compound	symmetry	case	functional	remark	result
Ca4GaNbO8	P21/c	-	ML-r2SCANh	-	static dielectric constant 24.7
Ca2AlSn(10-10)	P63mc	-	ML-r²SCAN	-	work function 2.59 eV
BeGe2P2	Pnna	Ge(i) diffusion, ion charge: 3, path: the easiest	ML-HSE06 on a learned potential's paths	-	migration barrier 0.50 eV
monolayer MoSSe (Se side down) on Hf(0001)	-	-	ML-r2SCAN+rVV10 with HSE06 band edges	this method failed a lab check	electron barrier 0.79 eV
silver zinc phosphate (AgZnPO4)	I-4	-	ML-r2SCAN+U	-	mean electron effective mass 0.45 electron masses
PbHfGeO5	C2/c	-	ML-r2SCAN+U+rVV10	-	shear modulus 51 GPa
Hf16H11Cl2NOS	Cm	-	ML-HSE	-	estimated band gap 0.00 eV
K2RbNaMg2Sn2Se8	R-3	-	ML-r2SCAN+rVV10	-	mean electron effective mass 0.38 electron masses
HfRu(111) (Pm-3m)/PrBr3(10-10) (P63/m) interface	-	-	ML-r2SCAN+rVV10 with HSE06 band edges	this method failed a lab check; 4f levels left out	electron barrier 0.94 eV
TiVN2(001)	P4/nmm	-	ML-r²SCAN	-	work function 2.85 eV
calcium dihydride (CaH2)	Pnma	Li substituting for Ca (Li(Ca)), in the growth that favours it most	ML-r2SCAN with HSE06 band edges	further charges may be stable	formation energy with Fermi level in mid gap 1.78 eV
Gd2MoO6	I41/acd	-	ML-r2SCAN+U	-	static dielectric constant 15.5
Gd in contact with O-terminated diamond(100)	-	-	ML-r2SCAN with HSE06 band edges	this method failed a lab check; 4f levels left out	electron barrier 3.78 eV
Mg2Ag5In5	Amm2	-	ML-r²SCAN	-	formation energy -0.06 eV per atom
Ti2NbGa	P4/mmm	(001) surface	ML-r²SCAN	-	surface energy 1.93 J/m²
Pt4ZnNb3	Pmn21	-	ML-r²SCAN	-	resistivity at 300 K 53 μΩ cm
NaTmW2S4O4	P-1	at 300 K	ML-r2SCAN+U	-	isotopically pure lattice thermal conductivity 2.24 W/(m K)
In2GeTe	P-4m2	-	ML-HSE	-	estimated band gap 0.32 eV
Bi2CoTiO6	R3	-	ML-r2SCAN+U and HSE06	-	static dielectric constant 44.9
Lu3Si5 on AlP(001)	-	-	ML-r²SCAN	-	interface energy 0.30 J/m²
LaWO4F	C2/m	-	ML-r²SCAN	-	formation energy -3.14 eV per atom
Co2CaO4	Fd-3m	(310) surface	ML-RPBE	-	adsorption energy of N by RPBE 0.98 eV
Sc2TaB6	P6/mmm	-	ML-r²SCAN	-	resistivity at 300 K 8.3 μΩ cm
InP(110) (F-43m)/SrTiN2(001) (P4/nmm) interface	-	-	ML-r2SCAN+rVV10	this method failed a lab check	work of separation 0.65 J/m²
Sr6Sb3As	P21/c	-	ML-r2SCAN+rVV10	-	mean linear thermal expansion at 300 K 11.5 ppm/K
Hf2Ga3 in contact with GaP(100)	-	-	ML-r2SCAN with HSE06 band edges	this method failed a lab check	electron barrier 1.06 eV
YGa4	P21/m	-	ML-r2SCAN+rVV10	-	estimated band gap 0.00 eV
NiSb2 in contact with 3C-SiC(110)	-	-	ML-r²SCAN	-	interface energy 2.19 J/m²
Sr2Cu4GaGe3	P-4m2	-	ML-r2SCAN, quasi-harmonic to first order	-	mean linear thermal expansion at 300 K by r2SCAN 16.9 10⁻⁶/K
CsGeH3	P321	-	ML-HSE	-	electronic permittivity 3.32
Pt(001)/SrMoO4(001) (scheelite type) interface	-	-	ML-r2SCAN+rVV10 with HSE06 band edges	-	electron barrier 1.60 eV
amorphous Ta42Ga8Te50	-	-	ML-r2SCAN+rVV10	a learned potential made the glass	density 9.11 g/cm³